Machine-learning estimates, not calculations

L12 HfIr3(100) on top of D03 LaMg3(110) by ML-estimated r2SCAN+rVV10 → work of separation 4 J/m²
pyrite-type PdSb2(100) on top of hexagonal NbSi2(10-10) by ML-estimated r2SCAN+rVV10 → work of separation 2.13 J/m²
orthorhombic BaAg2(011) on top of rutile IrO2(100) by ML-estimated r2SCAN+rVV10 → work of separation 2.3 J/m²
hexagonal Hf(0001) on top of rhombohedral Y2C(0001) by ML-estimated r2SCAN+rVV10 → work of separation 2.63 J/m²